Surrogate-model predictions

Formula & Symmetry & System & Functional & Remark & Result \\
\hline
cubic BN & - & Ga_B substitutional defect and an interstitial F atom on neighbouring sites & ML-HSE06 & shallow levels aren't counted & energy of the +1/0 transition above the valence band top 1.06 eV \\
θ-Al2O3 & - & H atom at an interstitial site beside substitutional S on the O sublattice & ML-estimated HSE06 & shallow levels aren't counted & transition level above valence band (+3/+1) 0.62 eV \\
4H-SiC & P63mc & Ge on Si's site next to K on C's site & surrogate HSE06 & shallow levels aren't counted & 0/-1 charge-state transition energy above the VBM 1.52 eV \\
wurtzite ZnO & - & Re occupying one Zn site with the Mg-on-Zn substitution as its nearest neighbour & estimated HSE06 & shallow levels aren't counted & thermodynamic charge transition level (+3/+2) from the valence band 1.12 eV \\